Estimates, from a fitted model

For each compound: ML-estimated point of fusion [K]; ML-estimated Young's modulus [GPa]; ML-estimated formation enthalpy [eV per atom]; ML-estimated volume per atom [Å³]; ML-estimated highest zone-center phonon frequency [cm⁻¹]
RbNdSe4 1223, 44.1, -1.34, 30, 241
Cu13Ta 1280, 148, 0.03, 12.2, 266
Ta2W3 3224, 294, -0.10, 16.6, 213
Cu2V0.06Cr0.94O5 1071, 70, -1.24, 12.5, 972
PdNa2I6 578, 12.6, -0.70, 36, 204
TlPS2 693, 23.7, -0.33, 25, 511
aluminum monosulfide 1374, 53, -1.22, 21, 478
Zr0.78Sc0.22O1.9259 (P4_2/nmc) 2358, 207, -3.78, 11.3, 723
SeI4 382, 13.9, 0.03, 40, 220
AsF3 299, 16.8, -2.19, 16.5, 686
TiNi2 1535, 225, -0.37, 12.4, 334
TiY2 1508, 65, -0.04, 27, 182
Ba2CdB2O6 1513, 81, -2.77, 13.6, 1255
MgSi 1164, 96, -0.10, 19.1, 371
Zn2AlGe2P5 1411, 128, -0.38, 20, 445
Re25Hf21 2944, 234, -0.41, 17.7, 184
Ba2B2O5 1533, 53, -3.05, 15.4, 1383
ZrH4O4 833, 90, -1.93, 8.3, 3193
Mn3.6Ge0.4 1498, 180, -0.11, 12.8, 322
Ga2Pb3F12 935, 63, -2.61, 13.9, 548
PCl5 252, 11.5, -0.75, 28, 608
YbCd2 1012, 59, -0.35, 26, 140
Al5Si4 1003, 112, -0.04, 19.0, 431
TlLa2 1404, 54, -0.42, 33, 112